triclinic C<sub>2</sub>H<sub>9</sub>N<sub>4</sub>O<sub>5</sub>V in No. 2 | ML-r2SCAN meta-GGA | r²SCAN bandgap excluding SOC: 3.3 eV
InF3 in Im-3 | ML-r2SCAN meta-GGA | r²SCAN bandgap excluding SOC: 5.0 eV
CdVO3Cl in Pnma | ML-r2SCAN meta-GGA | r²SCAN bandgap excluding SOC: 2.9 eV
triclinic MgTiGeO<sub>5</sub> in No. 1 | ML-r2SCAN meta-GGA | r²SCAN bandgap excluding SOC: 3.3 eV
triclinic Rb<sub>3</sub>EuBi<sub>3</sub>RhF<sub>23</sub> in No. 2 | ML-r2SCAN meta-GGA | r²SCAN bandgap excluding SOC: 0.5 eV
monoclinic C<sub>6</sub>Cl<sub>4</sub>N<sub>6</sub> in No. 14 | ML-r2SCAN meta-GGA | r²SCAN bandgap excluding SOC: 3.0 eV
orthorhombic Mg<sub>3</sub>ZnSi<sub>2</sub>O<sub>8</sub> in No. 55 | ML-r2SCAN meta-GGA | r²SCAN bandgap excluding SOC: 4.8 eV
orthorhombic Hf<sub>2</sub>As<sub>2</sub>S<sub>7</sub> in No. 44 | ML-r2SCAN meta-GGA | r²SCAN bandgap excluding SOC: 1.3 eV
tetragonal C<sub>14</sub>H<sub>12</sub>O<sub>8</sub>Zn<sub>2</sub> in No. 88 | ML-r2SCAN meta-GGA | r²SCAN bandgap excluding SOC: 5.1 eV
triclinic Ti<sub>4</sub>TeSeO<sub>12</sub> in No. 1 | ML-r2SCAN meta-GGA | r²SCAN bandgap excluding SOC: 2.4 eV
monoclinic GaPbO<sub>2</sub>Br in No. 11 | ML-r2SCAN meta-GGA | r²SCAN bandgap excluding SOC: 3.0 eV
triclinic C<sub>7</sub>H<sub>13</sub>O<sub>8</sub>N in No. 1 | ML-r2SCAN meta-GGA | r²SCAN bandgap excluding SOC: 5.2 eV
ordered K0.25Rb0.75Cl2 in C2/m | ML-r2SCAN meta-GGA | r²SCAN bandgap excluding SOC: 2.8 eV
monoclinic Li<sub>2</sub>LaScS<sub>4</sub> in No. 10 | ML-r2SCAN meta-GGA | r²SCAN bandgap excluding SOC: 2.0 eV
triclinic Cs<sub>6</sub>U<sub>2</sub>W<sub>4</sub>O<sub>21</sub> in No. 2 | ML-r2SCAN meta-GGA | r²SCAN bandgap excluding SOC: 2.4 eV
tetragonal Rb<sub>2</sub>BaPa<sub>2</sub>S<sub>7</sub> in No. 139 | ML-r2SCAN meta-GGA | r²SCAN bandgap excluding SOC: 1.5 eV
orthorhombic Rb<sub>3</sub>ScSb<sub>2</sub> in No. 72 | ML-r2SCAN meta-GGA | r²SCAN bandgap excluding SOC: 1.2 eV
monoclinic K<sub>2</sub>CeS<sub>3</sub> in No. 12 | ML-r2SCAN meta-GGA | r²SCAN bandgap excluding SOC: 1.5 eV
Rb2AsCl3F2 in P21/c | ML-r2SCAN meta-GGA | r²SCAN bandgap excluding SOC: 4.0 eV
orthorhombic RbBeSb in No. 62 | ML-r2SCAN meta-GGA | r²SCAN bandgap excluding SOC: 1.8 eV
monoclinic Sr<sub>2</sub>SnF<sub>6</sub> in No. 5 | ML-r2SCAN meta-GGA | r²SCAN bandgap excluding SOC: 4.3 eV
monoclinic Rb<sub>2</sub>MoO<sub>3</sub>S in No. 12 | ML-r2SCAN meta-GGA | r²SCAN bandgap excluding SOC: 3.4 eV
Sr2(CN2)F2 in P-3m1 | ML-r2SCAN meta-GGA | r²SCAN bandgap excluding SOC: 4.2 eV
triclinic C<sub>18</sub>H<sub>32</sub>N<sub>8</sub>O<sub>6</sub>PtSe<sub>4</sub> in No. 2 | ML-r2SCAN meta-GGA | r²SCAN bandgap excluding SOC: 1.4 eV